La5BaCu4 [P4/mmm] | ML-DFT-r2SCAN | Drude plasma frequency 3.64 eV
TiTa8Nb2 [C2/m] | ML-DFT-r2SCAN | Drude plasma frequency 5.37 eV
NiPdTi4 [P6/m] | ML-DFT-r2SCAN | Drude plasma frequency 2.39 eV
Li2Ta6SiC5N [Pm] | ML-DFT-r2SCAN | Drude plasma frequency 3.56 eV
V44Ga7Pd4Pt10 [P63mc] | ML-DFT-r2SCAN | Drude plasma frequency 1.33 eV
Ca2Zr4Ru3O2 [I4/mmm] | ML-DFT-r2SCAN | Drude plasma frequency 3.01 eV
Cu3Au3Sn [C2/m] | ML-DFT-r2SCAN | Drude plasma frequency 6.39 eV
RhIrCa [Cmcm] | ML-DFT-r2SCAN | Drude plasma frequency 4.09 eV
La4Zn [Pm-3m] | ML-DFT-r2SCAN | Drude plasma frequency 3.80 eV
Ti10Sn3As3 [P-62m] | ML-DFT-r2SCAN | Drude plasma frequency 2.18 eV
BaPdSi2 [P-3m1] | ML-DFT-r2SCAN | Drude plasma frequency 4.66 eV
Ca2Pt [I4/mcm] | ML-DFT-r2SCAN | Drude plasma frequency 3.23 eV
Nb6FeCo [Pm-3] | ML-DFT-r2SCAN | Drude plasma frequency 2.92 eV
La4NiAg3 [Pmm2] | ML-r2SCAN, from the Fermi surface | average Drude plasma frequency 3.30 eV
Mn3Ru4Ga [Pmmm] | ML-DFT-r2SCAN | Drude plasma frequency 4.05 eV
V2RhIr3 [P1] | ML-DFT-r2SCAN | Drude plasma frequency 3.28 eV